Mg6Si2B (space group P-62m), (0001)-oriented surface / ML-r2SCAN / tensile surface stress averaged over directions: 0.46 N/m
BiGaO3 (space group Pnma), (110) surface / ML-r2SCAN+U / tensile surface stress averaged over directions: 0.50 N/m
NaAuH3 (space group P-1), (001)-oriented surface / ML-r2SCAN / tensile surface stress averaged over directions: 0.18 N/m
BaRh2P2 (space group I4/mmm), (112) surface / ML-r2SCAN / tensile surface stress averaged over directions: 0.41 N/m